Surrogate-model predictions

Crystal & Space group & System & Theory & Remark & Result \\
\hline
2H-tungsten diselenide & - & $\mathrm{Fe_{W}}$–$\mathrm{P_{Se}}$ center & estimated HSE & - & binding energy of the complex (n-type limit, E$_F$ = E$_c$, energy cost of separating the pair) -0.77 eV \\
garnet YAG & #230 & $\mathrm{Ni_{i}}$ migration, singly positive & ML-HSE & - & migration barrier 0.51 eV \\
cuprous oxide & #224 & $\mathrm{Hf_{Cu}}$–$\mathrm{N_{i}}$ center & estimated HSE & - & binding energy of the complex (($\mathrm{Hf_{Cu}}$-$\mathrm{N_{i}}$)$^{+}$ formed from $\mathrm{Hf_{Cu}}^{+}$ + $\mathrm{N_{i}}^{0}$, energy cost of separating the pair) 0.71 eV \\
4H-silicon carbide & - & $\mathrm{In_{Si}}$–$\mathrm{P_{Si}}$ center & surrogate HSE & shallow levels aren't counted & (+/0) charge transition level above the VBM 0 eV \\
alpha-tin monoxide & - & $\mathrm{Li_{Sn}}$–$\mathrm{Mg_{Sn}}$ center & surrogate HSE & - & binding energy of the complex (($\mathrm{Li_{Sn}}$-$\mathrm{Mg_{Sn}}$)$^{-}$ formed from $\mathrm{Li_{Sn}}^{-}$ + $\mathrm{Mg_{Sn}}^{0}$, energy cost of separating the pair) 0.16 eV \\
rutile germanium dioxide & #136 & vacancy-mediated C diffusion on the Ge sublattice, net charge -4 & ML-r²SCAN & - & migration barrier 2.67 eV \\
diamond cubic Si & Fd-3m & interstitial H next to interstitial vanadium (V, which isn't a vacancy) & estimated HSE & - & binding energy of the complex (E$_F$ = E$_v$ + E$_g$/2, energy cost of separating the pair) 1.48 eV \\
beta-silicon nitride & - & $\mathrm{Sn_{Si}}$–$\mathrm{Sn_{Si}}$ center & estimated HSE & - & binding energy of the complex (n-type limit, E$_F$ = E$_c$, energy cost of separating the pair) -1.24 eV \\